Pr2PtPdSn2 (space group P-6m2) by ML-r2SCAN → hyperbolic bandwidth 0.000 eV
Nb4ZnGa6IrPt2 (space group P2_1/m) by ML-r2SCAN → hyperbolic bandwidth 0.000 eV
Ti4Ir5Ga (space group P4/mmm) by ML-r2SCAN → hyperbolic bandwidth 0.000 eV
V2Rh4Ir2C (space group I4/mmm) by ML-r2SCAN → hyperbolic bandwidth 0.000 eV
Ag3S2 (space group Fdd2) by ML-r2SCAN → hyperbolic bandwidth 0.157 eV
NdSc2Th3N6 (space group P4/m) by ML-r2SCAN → hyperbolic bandwidth 0.000 eV
Pd5Ag5Au2 (space group C2/m) by ML-r2SCAN → hyperbolic bandwidth 0.000 eV
Sc2SeO (space group Pmmn) by ML-r²SCAN+rVV10 → hyperbolic bandwidth 0.075 eV
Ba2Zn3Ga (space group Fmmm) by ML-r2SCAN → hyperbolic bandwidth 0.000 eV
Y8GeSb5 (space group I-4) by ML-r²SCAN+rVV10 → hyperbolic bandwidth 0.000 eV
TaGa5Ag5Sn4Mo (space group I4/mmm) by ML-r2SCAN → hyperbolic bandwidth 0.000 eV
LaPd2GeB (space group I4mm) by ML-r2SCAN → hyperbolic bandwidth 0.000 eV